Estimated by a model fitted to DFT

P63/mmc Hf(0001) on Pna21 BeSiN2(100) was studied in ML-r2SCAN+rVV10 (remark: this method failed a lab check: work of separation), where its W_sep equals 3.45 J/m^2. the P-6m2 NbN(10-12)/Pm-3m YPd3(111) interface was studied in ML-r2SCAN+rVV10, where its W_sep equals 3.26 J/m^2. the Fm-3m NaCl(110)/Fm-3m Mg2Sn(110) interface was studied in ML-r2SCAN+rVV10, where its W_sep equals 0.46 J/m^2. La(001) on SiC(11−20) (4H structure) was studied in ML-r2SCAN+rVV10 (remark: this method failed its lab check), where its W_sep equals 2.86 J/m^2. Within ML-r2SCAN+rVV10, P6/mmm TaB2(10-12) on F-43m BeS(100) (remark: this method failed a lab check: work of separation) is found to have a W_sep of 1.9 J/m^2. Pnma Ni2Ge(001) on P21/m HfSe3(10-1) was studied in ML-r2SCAN+rVV10 (remark: this method failed a lab check: work of separation), where its W_sep equals 2 J/m^2. Pnnm Ti2Se(010) on R-3m SmSI(0001) was studied in ML-r2SCAN+rVV10 (remark: this method failed a lab check: work of separation), where its W_sep equals 0.89 J/m^2. the Pm-3m RuAl(110)/P21/c As2Se3(010) interface was studied in ML-r2SCAN+rVV10 (remark: this method failed a lab check: work of separation), where its W_sep equals 1.61 J/m^2. Within ML-r2SCAN+rVV10, Im-3m Fe(100) on R-3 Pd20Te7(11-20) is found to have a W_sep of 2.95 J/m^2. Within ML-r2SCAN+rVV10, the P63/mmc MoS2(0001)/P42/mnm NiF2(101) interface is found to have a W_sep of 0.31 J/m^2. Within ML-r2SCAN+rVV10, the Pm-3m SrMnO3(110)/F-43m GaSb(110) interface is found to have a W_sep of 1.09 J/m^2. the Fm-3m ThN(100)/Fm-3m KBr(100) interface was studied in ML-r2SCAN+rVV10 (remark: this method failed a lab check: work of separation), where its W_sep equals 0.33 J/m^2. the P6/mmm TaB2(10-12)/I-42d AgGaSe2(101) interface was studied in ML-r2SCAN+rVV10 (remark: this method failed a lab check: work of separation), where its W_sep equals 2.42 J/m^2. the P6/mmm LaCu2(10-11)/Fddd InOF(100) interface was studied in ML-r2SCAN+rVV10 (remark: this method failed a lab check: work of separation), where its W_sep equals 2.91 J/m^2. Within ML-r2SCAN+rVV10, the R-3m Pt3Te4(0001)/R-3m Y2C(0001) interface is found to have a W_sep of 2.16 J/m^2. Within ML-r2SCAN+rVV10, the Pm-3m TbMg(100)/Cmce BaSiN2(010) interface (remark: this method failed a lab check: work of separation) is found to have a W_sep of 1.12 J/m^2. the I-42d ZnSnP2(110)/Fm-3m PbF2(110) interface was studied in ML-r2SCAN+rVV10, where its W_sep equals 0.89 J/m^2. the C2/m CuAl(001)/I-42d AgAlS2(101) interface was studied in ML-r2SCAN+rVV10 (remark: this method failed a lab check: work of separation), where its W_sep equals 1.4 J/m^2. the I41/amd HfSiO4(100)/F-43m GaSb(110) interface was studied in ML-r2SCAN+rVV10, where its W_sep equals 0.75 J/m^2. Within ML-r2SCAN+rVV10, the Pnma Ni2Ge(100)/R3m GeTe(11-20) interface (remark: this method failed a lab check: work of separation) is found to have a W_sep of 1.48 J/m^2. Pd(001) on a C(110) (diamond structure) substrate was studied in ML-r2SCAN+rVV10 (remark: this method failed its lab check), where its W_sep equals 4 J/m^2. Within ML-r2SCAN+rVV10, the Fm-3m HoS(100)/F-43m VFeSb(100) interface (remark: this method failed a lab check: work of separation) is found to have a W_sep of 1.75 J/m^2. Within ML-r2SCAN+rVV10, F-43m LuNiSb(100) on P-3m1 MgCl2(0001) is found to have a W_sep of 0.4 J/m^2. Within ML-r2SCAN+rVV10, the Fm-3m Ag(111)/R-3m HgIn(01-12) interface is found to have a W_sep of 1.53 J/m^2.